Estimated by a model fitted to DFT

| Formula | System | Method | Pairing energy for (Si$_{Hf}$-Cu$_{i}$)$^{+3}$ from Si$_{Hf}^{+1}$ + Cu$_{i}^{+2}$ (positive if bound) [eV] |
|---|---|---|---|
| ferroelectric orthorhombic HfO$_2$ | Si$_{Hf}$–Cu$_{i}$ pair | ML-predicted HSE06 | 0.97 |